Machine-learning estimates, not calculations

ML-HSE06 predicts that an interstitial Ni atom paired with one Ge atom in place of a host Si atom at nearest-neighbour distance in c-Si has a charge-conserving binding energy for Ge_Si(0) + Ni_i(0) → Ge_Si–Ni_i(0) of -0.07 eV. ML-estimated HSE06 predicts that a complex of a Se atom occupying an O site and a vacant Si site in α-quartz SiO2 (space group P3221) has a binding energy evaluated at the valence band's top of 10.34 eV. surrogate HSE06 gives Si on C's site next to interstitial Cl in 4H-SiC a defect-pair binding energy for Si_C(+1) + Cl_i(+1) + h⁺ → Si_C–Cl_i(+3) of 1.05 eV. estimated HSE06 predicts that the C_Hf-Si_O complex in HfZrO4 (space group Pc) (an ordered alloy) has a charge-conserving binding energy for C_Hf(-2) + Si_O(-2) → C_Hf–Si_O(-4) of 2.05 eV. ML-predicted HSE06 predicts that sodium at a zirconium site paired with a nitrogen interstitial in baddeleyite (ZrO2) has a binding energy with the Fermi level at the conduction band's bottom of -0.94 eV. estimated HSE06 predicts that interstitial Be directly beside In on the Hf sublattice in monoclinic HfO2 has an association energy for In_Hf(0) + Be_i(+2) → In_Hf–Be_i(+2) of 0.34 eV. ML-predicted HSE06 predicts that Al replacing a Ge atom paired with P on the Ge site in SiGe, ordered as zinc blende (the real alloy is random) has a binding energy of the pair in charge state 0 of 0.36 eV. ML-estimated HSE06 gives Se on the O sublattice and the Cl-on-O substitution side by side in β-Ga2O3 a reaction energy gain for Cl_O(+1) + Se_O(0) → Cl_O–Se_O(+1) of 0.04 eV. surrogate HSE06 predicts that substitutional F on the N sublattice paired with a Cu atom at an interstitial site in wurtzite GaN (space group P63mc) has a binding energy for E_F pinned at mid-gap of -0.84 eV. ML-predicted HSE06 gives interstitial Cl next to interstitial N in zinc-blende GaAs a charge-neutral pair binding energy of 1.44 eV. ML-predicted HSE06 predicts that a nearest-neighbor pair of Mg on the In site and La on the In site in InGaZnO4 (space group P2/m) (an ordered alloy) has an association energy for La_In(0) + Mg_In(-1) → La_In–Mg_In(-1) of 0.09 eV. ML-predicted HSE06 predicts that Nb occupying one Zn site paired with C substituting for Zn at nearest-neighbour distance in wurtzite ZnO has a pair binding energy (C_Zn(+2) + Nb_Zn(+3) → C_Zn–Nb_Zn(+5)) of -1.39 eV. ML-HSE06 predicts that an oxygen atom at an interstitial site beside a beryllium interstitial in β-Si3N4 has a fixed-charge binding energy for Be_i(0) + O_i(-2) → Be_i–O_i(-2) of 0.86 eV. ML-predicted HSE06 gives the B_C-In_C complex in diamond a binding energy of the -1 complex of 0.28 eV. surrogate HSE06 gives F replacing an O atom next to I substituting for O in α-Al2O3 a binding energy for F_O(+1) + I_O(+2) → F_O–I_O(+3) of -0.29 eV. surrogate HSE06 gives an extra, interstitial fluorine atom beside a carbon interstitial in diamond-cubic Ge (space group Fd-3m) a binding energy associated with C_i(0) + F_i(-1) → C_i–F_i(-1) of 0.97 eV.